Neural-network predictions for known or invented materials.

- β-(Al$_{0.375}$Ga$_{0.625}$)$_2$O$_3$/β-AlIn$_{0.5}$Ga$_{0.5}$O$_3$ heterostructure, coherently strained to (001)-oriented β-In$_{0.5}$Ga$_{1.5}$O$_3$: an ML model of a dielectric-dependent hybrid + SOC (remark: this method failed a lab check) electron barrier from the first layer into the second -0.28 eV
- TbHg (111)/ZnCN$_2$ (100) interface: ML-r2SCAN+rVV10 (remark: this method failed a lab check) work of separation 1.73 J/m²